Every entry in this file is a machine-learned estimate of what the listed functional would return, not a calculated or measured result. Some random noise has been added.

Applied to Al at an interstitial site with one Hf atom in place of a host Ga atom as its nearest neighbour in GaN (P63mc) (remark: all defects neutral), surrogate HSE06 gives the pairwise binding energy as -0.3 eV.
Checked the surrogate r2SCAN work of separation (relaxed, with the impurity staying on whichever surface gives the lower energy) for a layer of Co(0001) on a substrate of PdCoO2(01-12) (delafossite structure) with an amount of N equivalent to 2/3 ML sandwiched between them (remark: not checked against measurements) and got 1.7 J/m2.
Based on surrogate r2SCAN, the interfacial segregation energy (energy at the preferred interface site, taking the semiconductor interior as zero) for Be on Ge(110) with Ga on a host lattice site at the interface (remark: an idealized interface) is estimated at -0.5 eV.
Note on an overlayer of Mg(0001) on bixbyite-type Sc2O3(110) with a sheet density of 8.1e14 B atoms per cm² at the buried interface (remark: this method failed a lab check: a work of adhesion's change between two substrates): relaxed work of adhesion with surrogate r2SCAN+rVV10 is 1.3 J/m².
We report the surrogate HSE06 defect-pair binding energy for an extra Ag atom between lattice sites immediately neighbouring an extra Hf atom between lattice sites in polar orthorhombic HfO2 (remark: all defects neutral) as 0.14 eV.
With surrogate HSE06, the defect-pair binding energy for a defect pair in InP with substitutional B on the In site next to substitutional Te on the P site (remark: all defects neutral) is 0.5 eV.
Within surrogate r2SCAN+rVV10, the interfacial work of separation (both surfaces relaxed, impurity retained by the one that binds it more strongly) for Ni(111) deposited over C at 0.60 monolayer coverage on β-gallia-type Al2O3(100) (remark: this method failed a lab check: a work of adhesion's change between two substrates) comes to 0.34 J/m².
The short answer is that the surrogate r2SCAN impurity-modified work of separation for Ir(111) on OsO2(110) (rutile structure) with B at 6.6 atoms per nm² trapped beneath the film (remark: not checked against measurements) is 2.9 J/m2.
Note that the surrogate r2SCAN dopant segregation energy (best interface site relative to the semiconductor interior, negative if the interface is preferred) for the Al_Si substitutional defect at the Si(001) face beneath a layer of HfN (rock salt) (remark: an idealized interface) is -0.9 eV.
In surrogate r2SCAN+rVV10, the work of separation associated with Cd(0001) bonded to zinc blende-type SiC(110) with 4.4 H atoms per square nanometre in between (remark: this method failed its lab check) is 1.10 J/m2.
